Estimates, from a fitted model

Columns: ML-estimated volume per atom [Å^3]; ML-estimated enthalpy of formation ΔH_f [eV/atom]; ML-estimated bulk modulus [GPa]; ML-estimated T_m [K]
As₂CsLiO₆, 15.98 -1.81 32.9 1004
InCu11GeC3O (C2/c), 12.27 0.11 124 1229
TiSb₁.₈Bi₀.₂, 21.7 -0.46 93 1321
BRu₃Tb, 14.44 -0.39 197 1955
Ir₃Si₅, 14.44 -0.61 211 1783
LiBa₀.₀₄₅Ni₀.₄₀₅Al₀.₀₅Co₀.₅O₂, 8.86 -1.78 127 1433
S₄SnTa₄, 19.57 -0.92 102 1767
KNd₄, 42.0 0.04 17.1 979